Source of all values: a machine-learned model estimating the named method's output, not calculations or measurements. Some random noise has been added.

What does surrogate r2SCAN+rVV10 give for the relaxed work of adhesion of Ta(110) bonded to HfO2(-111) (baddeleyite structure) with F impurities at 4.6e14 cm⁻² in between (remark: this method failed a lab check: a work of adhesion's change between two substrates)? 1.59 J/m².
As for a layer of Mg(0001) on a substrate of rock salt-type MgO(001) with an amount of O equivalent to 1 ML sandwiched between them (remark: this method failed a lab check: a work of adhesion's change between two substrates), the impurity-modified work of separation with surrogate r2SCAN+rVV10 comes out at 2.0 J/m2.
In the case of an overlayer of Rh(111) on zircon-type ZrSiO4(100) with 5.1 atoms/nm² of N at the buried interface (remark: this method failed a lab check: a work of adhesion's change between two substrates), the interfacial work of separation (both surfaces relaxed, impurity retained by the one that binds it more strongly) from surrogate r2SCAN+rVV10 is 0.78 J/m2.
Modelling Co(0001) on spinel-type MgGa2O4(001) with Mg impurities at 5.8e14 cm⁻² between them (remark: not checked against measurements) with surrogate r2SCAN, one finds that the work of separation is 1.7 J/m².
Our surrogate r2SCAN+rVV10 estimate of the relaxed adhesion energy (work per area to split the interface, minimized over which surface keeps the impurity) for a layer of Pd(001) on a substrate of rhombohedral oxyfluoride-type YOF(0001) with H impurities at 1.3e15 cm⁻² sandwiched between them (remark: this method failed a lab check: a work of adhesion's change between two substrates) is about 0.5 J/m2.
The relaxed separation work (lower of the values for leaving the impurity on the film or on the substrate) that surrogate r2SCAN+rVV10 assigns to Sb(0001)/Hf-ended HfB2(0001) (aluminium diboride structure) with 4.9 atoms of Cr per square nanometre between film and substrate (remark: this method has passed no lab check, and failed one on pairs that react) is 2.6 J/m2.
Modelling the Pt(111)/ReO3(110) (rhenium trioxide structure) interface after the addition of Cl at 8.2 atoms per nm² (remark: not checked against measurements) with surrogate r2SCAN, one finds that the impurity-modified work of separation is 0.0 J/m2.
The table lists the surrogate r2SCAN+rVV10 film-substrate work of separation (including relaxation, with the impurity remaining on the surface where it is more stable) for Ag(001) deposited over 13.7 atoms of F per square nanometre on Ta-ended TaN(0001) (ε-TaN structure) (remark: this method has passed no lab check, and failed one on pairs that react) as 0.40 J/m².
The interfacial work of separation (both surfaces relaxed, impurity retained by the one that binds it more strongly) for the Sn(100)/ZrN(110) (rock salt structure) stack with 9.6 atoms/nm² of N between the layers (remark: this method has passed no lab check, and failed one on pairs that react), according to surrogate r2SCAN+rVV10, is 1.59 J/m².
This section concerns Cu(111) on B-ended ReB2(0001) (rhenium diboride structure) with Cl at a dose of 5.9e14 cm^-2 trapped beneath the film (remark: not checked against measurements), whose relaxed separation work in surrogate r2SCAN is 0.1 J/m2.
Going by surrogate r2SCAN+rVV10, the work of separation (relaxed, with the impurity staying on whichever surface gives the lower energy) for Ti(0001) on Ga-ended 211 MAX-type Ti2GaC(0001) with 3.5e14 atoms/cm² of Mg where the two meet (remark: this method has passed no lab check, and failed one on pairs that react) should be 3.1 J/m².
System: Mg(0001) on YOF(0001) (rhombohedral oxyfluoride structure) with O at a dose of 6.9e14 cm^-2 trapped beneath the film (remark: this method failed a lab check: a work of adhesion's change between two substrates); functional: surrogate r2SCAN+rVV10; work of separation after relaxation: 0.57 J/m2.
Surrogate r2SCAN+rVV10 | Bi(0001) on Pd2Si(0001) (Fe2P structure) with 4.2 atoms/nm² of H trapped beneath the film (remark: this method has passed no lab check, and failed one on pairs that react) | work of separation after relaxation | 1.07 J/m2
Modelling the interface between CuAu(101) and TiSi2(010) (C49 structure) containing 12.8 atoms of Ti per square nanometre (remark: this method has passed no lab check, and failed one on pairs that react) with surrogate r2SCAN+rVV10, one finds that the interfacial work of separation (both surfaces relaxed, impurity retained by the one that binds it more strongly) is 3.88 J/m2.
For a system consisting of a layer of Au(001) on a substrate of aluminium diboride-type ScB2(10-11) with S at an areal density of 12.9 nm^-2 sandwiched between them (remark: this method has passed no lab check, and failed one on pairs that react), the surrogate r2SCAN+rVV10 separation energy per unit area (after relaxation, impurity kept on the side that minimizes the energy) is 0.9 J/m².
Property: relaxed interfacial work of separation; system: the Ni(001)/rock salt-type LiF(110) stack with 8.2 F atoms per square nanometre between the layers (remark: not checked against measurements); surrogate r2SCAN value: 0.49 J/m².
